- glassy Hf-H-C (12 at.% H and 11 at.% C, balance Hf, density 2.322 g/cm³): ML-r2SCAN+rVV10 (remark: a learned potential made the glass) Young's modulus E 114 GPa
- (011) orthorhombic magnesium fluoride surface in C2221: ML-r2SCAN surface energy σ 0.76 J/m^2
- Cu2WS4(001) with a FeAs2(010) overlayer: ML-r2SCAN+rVV10 (remark: this method failed a lab check) work of separation (WoS) 0.29 J/m^2
- monoclinic Ca1 Cl12 In4 Np2 in C2/m: ML-r2SCAN+U estimated band gap Eg 2.47 eV
- orthorhombic Al1 Se6 Y3 in Cmc21: ML-r2SCAN bulk elastic modulus 58 GPa
- monoclinic La1 N6 Sc7 in P2/c: ML-r2SCAN estimated band gap Eg 0.00 eV
- CaSrPdIn in Amm2: ML-r2SCAN ωp 3.71 eV
- CuGaSiSe4 in I-4, Cu vacancy: ML-r2SCAN with HSE06 band edges (remark: further charges may be stable) (0/−1) thermodynamic transition level above the valence band edge 0.12 eV
- AlAs0.0625Sb0.9375/Al0.125Ga0.875Sb interface, (001) orientation, at the in-plane lattice constant of GaAs: ML-HSE06 + spin-orbit coupling (remark: this method failed a lab check) conduction band lineup (Al0.125Ga0.875Sb measured from AlAs0.0625Sb0.9375) 0.22 eV
- trigonal Ba2 Cu3 Ni1 S4 in P3m1: ML-r2SCAN+rVV10 estimated band gap Eg 0.05 eV
- Bi3GaO6 in P21/c: ML-HSE06 estimated band gap Eg 3.26 eV
- rhombohedral Bi1 Ti8 in R-3, point defect V_Bi^{×}, under bismuth-rich conditions: ML-r2SCAN+rVV10 formation energy 3.47 eV
- AlAs0.3125Sb0.6875/CdSe0.6875Te0.3125 interface, (110) orientation, at the in-plane lattice constant of InP: ML-HSE06 + spin-orbit coupling (remark: this method failed a lab check) conduction band lineup (CdSe0.6875Te0.3125 measured from AlAs0.3125Sb0.6875) -0.75 eV
- orthorhombic lithium thioindate in Fmm2: ML-r2SCAN estimated band gap Eg 2.53 eV
- orthorhombic O8 Sc2 V3 in Cmc21: ML-r2SCAN estimated band gap Eg 0.25 eV
- (103) orthorhombic Er1 Os1 Tc1 surface in Imma: ML-r2SCAN work function 3.82 eV